Surrogate-model predictions for real and hypothetical materials (not calculations).

Mg4Zn2SnTe8S6 (P-1) by ML-r2SCAN+rVV10 → cohesive energy 3.23 eV/atom
SnMgGa2Al2 (P-3m1) by ML-r2SCAN → cohesive energy 2.91 eV/atom
CsC4 (I4/mmm) by ML-r2SCAN+rVV10 → cohesive energy 6.25 eV/atom
Cr2SnC3 (P4_12_12) by ML-r2SCAN+rVV10 → cohesive energy 5.47 eV/atom